Estimates, from a fitted model

compound | ML-estimated bulk modulus K [GPa]
Gd2FeAlO6: 194
Mn3.44Sn0.56 [P63/mmc, #194]: 87
Ca2La7: 23.6
CeAlCr: 66
MgS7Si2Sr2: 47.4
SrP12Os4: 185
Sn3.6Ge0.4P2.65: 48.6
Te(SBr3)2: 11.1
Tm3Al3CuGe2 [P-62m]: 89
Bi2SeS2: 43.2
Pr2SrAl2O7: 165
CeRh2P2: 147
Fe2.25Co0.75Sn0.7Sb0.3: 133
MgZrF6: 54
Na3SrMg2Sb2F19: 40.5
ordered Mg0.75Zn0.25F2: 100
La2Cu3Sn5: 73
zinc metagermanate (ZnGeO3): 195
NaInN2O7 [P21, #4]: 30.6
AlGe2HO6: 72
KBaMoO4: 40.6
CeV6Sn6: 116
Hf3Mo8P [P63/mmc, #194]: 222
Dy2Mo2O9: 117
Zr3VS6: 74
VBCo3: 240
Cd13P: 52
TaNiAs2: 154
Hf3TaSn8: 100
rhodium monohydride (RhH): 224
Al2Cr3Si: 144
Zn0.98Ni0.02O: 142